Surrogate-model predictions

[surrogate DFT-HSE06] wurtzite AlN [P63mc], (Mo_Al + Vac_Al) complex (remark: shallow levels aren't counted): (-2/-3) triple acceptor level above the valence band = 4.94 eV
[ML-predicted DFT-HSE06] MgO [Fm-3m], (Al_Mg + Cd_Mg) complex (remark: shallow levels aren't counted): (0/-1) acceptor level below the conduction band = 0.07 eV
[ML-predicted DFT-HSE06] 2H-WSe2, (O_Se + Si_W) complex (remark: shallow levels aren't counted): (0/-1) acceptor level above the valence band = 0.39 eV
[ML-predicted DFT-r2SCAN] Si [Fd-3m], Re migration by the vacancy mechanism, diamond-cubic, on Si's site, paired with a vacancy of Si, charge 0: migration barrier = 2.15 eV
[ML-estimated DFT-r2SCAN] Si3N4 [P63/m], Y migration by the interstitial mechanism, β-phase, charge +3: migration barrier = 0.26 eV
[ML-DFT-HSE06] bixbyite In2O3 [Ia-3], Br on O's site next to Ga on In's site: pairing energy (energy released on pairing) for (Br_O–Ga_In)^+1 formed from Br_O^+1 + Ga_In^0 = 0.47 eV
[surrogate DFT-HSE06] hexagonal BN, (F_N + W_B) complex (remark: shallow levels aren't counted): (+4/+3) transition level above the valence band = 0.34 eV
[ML-DFT-HSE06] zinc-blende SiGe [F-43m], Ca on Ge's site next to interstitial Co, an ordered alloy: pairing energy (energy released on pairing) for n-type limit, E_F = E_c = 0.99 eV
[ML-estimated DFT-r2SCAN] 4H-SiC, N diffusing interstitially, q = -3: migration barrier = 2.48 eV
[ML-DFT-HSE06] cubic GaAs, (Ca_Ga + Mg_Ga) complex: pairing energy (energy released on pairing) for (Ca_Ga–Mg_Ga)^0 formed from Ca_Ga^-1 + Mg_Ga^-1 + 2 h⁺ = 0.06 eV
[ML-estimated DFT-HSE06] HfZrO4 [Pc], (Ti_Zr + W_Zr) complex, ordered alloy: pairing energy (energy released on pairing) for (Ti_Zr–W_Zr)^+1 formed from Ti_Zr^0 + W_Zr^+1 = 0.15 eV
[estimated DFT-HSE06] alpha-quartz SiO2, (As_Si + Si_O) complex (remark: shallow levels aren't counted): (+1/0) donor level above the valence band = 3.67 eV
[estimated DFT-r2SCAN] zinc-blende ZnSe, Ru diffusing interstitially, q = +1: migration barrier = 0.49 eV
[ML-predicted DFT-HSE06] polar orthorhombic HfO2 [Pca21], (Mo_Hf + Si_Hf) complex: pairing energy (energy released on pairing) for (Mo_Hf–Si_Hf)^-4 formed from Mo_Hf^-2 + Si_Hf^-2 = -0.21 eV
[estimated DFT-HSE06] α-quartz GeO2 [P3121], (Ta_Ge + Y_Ge) complex (remark: shallow levels aren't counted): (+1/0) donor level above the valence band = 1.33 eV
[ML-estimated DFT-HSE06] sapphire (Al2O3), (C_Al + F_i) complex (remark: shallow levels aren't counted): (-4/-6) transition level above the valence band = 7.59 eV